# Predictions of a model fitted to DFT for materials that may not exist (not calculations)

Compound, Space group, Case, Method, Remark, Result
lithium calcium aluminum fluoride, "C2/c, #15", -, ML-r2SCAN, without LO-TO splitting, maximum zone-center phonon frequency (no LO-TO splitting) 653 cm⁻¹
AuGa₃O₆ (gold gallium oxide), "Pmna, #53", -, ML-r2SCAN, -, predicted band gap E_g 1.95 eV
"non-crystalline Al₂O₃–ZrO₂–La₂O₃–Ta₂O₅ (31.5 mol% Al₂O₃, 42.5 mol% ZrO₂, 13.4 mol% La₂O₃, 12.6 mol% Ta₂O₅)", -, -, ML-r2SCAN with HSE06's shift, a learned potential made the glass; this method failed a lab check, predicted E_g (Tauc) 5.18 eV
non-crystalline Ta₀.₇₉Y₀.₂₁O₁.₄₂N₀.₅₈, -, -, ML-r2SCAN, a learned potential made the glass, formation energy -2.39 eV per atom
Y6Ag4SnBi, Cmmm, -, ML-r2SCAN, -, plasma energy 2.63 eV
Mo₃YN₄ (molybdenum yttrium nitride), "Pm3̄m, #221", "nitrogen vacancy diffusion, path: the easiest", ML-r2SCAN on a learned potential's paths, -, migration energy 1.58 eV
"P2₁/c MoO₂(101̄) contact on Pmmm KAuO₂(001), lattice match 4", -, -, ML-r2SCAN+rVV10 with HSE06 band edges, this method failed a lab check, Schottky barrier Φ_n 2.22 eV
CaPb₃ contact on InGaP₂(110), -, -, ML-r2SCAN, -, interfacial energy 0.07 J m-2
Np₃TiV₂Au₁₂ intermetallic, "P3̄m1, #164", -, ML-r2SCAN, -, G 33.4 GPa
NbCo₂ intermetallic, "P6₃/mmc, #194", "neutral vacant cobalt site, Co-rich", ML-r2SCAN, -, defect formation energy 1.97 eV
Ba1 F2 Se1 Sr1, "P1̄, #2", antisite fluorine on the selenium sublattice, ML-HSE06, further charges may be stable, (+1/0) level relative to the valence band maximum 2.99 eV
Pd2InF8, P63mc, -, ML-HSE06, -, predicted band gap E_g 0.09 eV